Rough figures, taken from calculations and perturbed at random

Formula; Space group; Case; Theory; Remark; Result
ZrO2; P21/c; Ru migration by the interstitial mechanism, monoclinic, charge +1, unpaired electrons: 1; approximate HSE06; -; migration barrier (within the (1 0 0) plane) 3.05 eV
fluorite-type CaF2; -; sulfur diffusing interstitially, 2- charge state; approximate r2SCAN; "r2SCAN's barrier changed by -0.87 eV from the smaller supercell to the larger, so it may not be converged in the cell's size; In r2SCAN a form with the displaced host atom further from the guest, or the host further rearranged, lies up to 0.8 eV below the lowest compact form; The lowest form's or the saddle's largest moves, in the smaller cell and then in HSE06, add up to over 0.8 Å, so HSE06's value is less sure"; migration barrier (within the (1 1 1) plane) 0.15 eV
bcc Mo; -; fluorine diffusing interstitially; approximate r2SCAN; -; migration barrier (in all three dimensions) 0.97 eV
Ge; Fd-3m; B migration by the interstitial mechanism, diamond-cubic, charge +1; approximate r2SCAN; -; migration barrier (in all three dimensions) 1.05 eV
rutile TiO2; -; copper diffusing interstitially, 2+ charge state, unpaired electrons: 1; approximate HSE06; -; migration barrier (along [0 0 1]) 0.19 eV
zincblende GaP; -; vacancy-mediated germanium diffusion on the gallium sublattice, 2- charge state; approximate r2SCAN; -; migration barrier (in all three dimensions) 2.18 eV
AlN; P63mc; Cr migration by the interstitial mechanism, wurtzite, charge 0; approximate r2SCAN; "At the highest saddle the closed shell isn't the lowest electronic state; If the spin changes on the way, to 4 unpaired electrons, the barrier in r2SCAN could be as low as 1.31 eV; If the spin changes on the way, to 4 unpaired electrons, the barrier in HSE06 could be as low as 1.23 eV; If the spin changes on the way, to 2 unpaired electrons, the barrier in r2SCAN in the smaller cell could be as low as 1.58 eV"; migration barrier (within the (0 0 1) plane) 2.68 eV
rhombohedral AlLaO3; -; nickel diffusing interstitially, 1+ charge state, unpaired electrons: 1; approximate r2SCAN; -; migration barrier (in all three dimensions) 2.3 eV
zincblende AlAs; -; ruthenium diffusing interstitially, 2+ charge state; approximate r2SCAN; "At the highest saddle the closed shell isn't the lowest electronic state; If the spin changes on the way, to 2 unpaired electrons, the barrier in r2SCAN in the smaller cell could be as low as 2.23 eV; If the spin changes on the way, to 4 unpaired electrons, the barrier in r2SCAN could be as low as 2.14 eV; If the spin changes on the way, to 4 unpaired electrons, the barrier in HSE06 could be as low as 2.14 eV"; migration barrier (in all three dimensions) 1.93 eV
zincblende CdTe; -; bromine diffusing interstitially, 1- charge state; approximate HSE06; -; migration barrier (in all three dimensions) 0.36 eV
GaN; P63mc; S migration by the interstitial mechanism, wurtzite, charge 0; approximate r2SCAN; -; migration barrier (within the (0 0 1) plane) 1.65 eV
zincblende GaAs; -; aluminum diffusing interstitially, 3+ charge state; approximate HSE06; -; migration barrier (in all three dimensions) 0.74 eV
rocksalt MgO; -; vacancy-mediated gallium diffusion on the magnesium sublattice, 1- charge state; approximate r2SCAN; -; migration barrier (in all three dimensions) 2.56 eV
4H-SiC; -; tantalum diffusing interstitially, neutral charge state, unpaired electrons: 1; approximate HSE06; -; migration barrier (within the (0 0 1) plane) 1.97 eV
α-quartz SiO2; -; zirconium diffusing interstitially, 2+ charge state, unpaired electrons: 2; approximate r2SCAN; -; migration barrier (along [0 0 1]) 0.46 eV
bcc W; -; vacancy-mediated titanium diffusion on the tungsten sublattice; approximate r2SCAN; -; migration barrier (in all three dimensions) 2.15 eV
ordered ferroelectric ZrHfO4; -; phosphorus diffusing interstitially, 1- charge state; approximate HSE06; -; migration barrier (along [0 0 1]) 0.31 eV
bixbyite In2O3; -; zirconium diffusing interstitially, 4+ charge state; approximate r2SCAN; "In r2SCAN a form with the displaced host atom further from the guest, or the host further rearranged, lies up to 0.8 eV below the lowest compact form; The lowest form's or the saddle's largest moves, in the smaller cell and then in HSE06, add up to over 0.8 Å, so HSE06's value is less sure"; migration barrier (in all three dimensions) 1.6 eV
Si; Fd-3m; Li migration by the interstitial mechanism, diamond-cubic, charge +1; approximate HSE06; -; migration barrier (in all three dimensions) 0.53 eV
β-Ga2O3; -; vacancy-mediated chlorine diffusion on the oxygen sublattice, 1+ charge state; approximate HSE06; -; migration barrier (along [0 1 0]) 3.01 eV
rutile GeO2; -; silver diffusing interstitially, 2+ charge state, unpaired electrons: 1; approximate r2SCAN; -; migration barrier (along [0 0 1]) 0.37 eV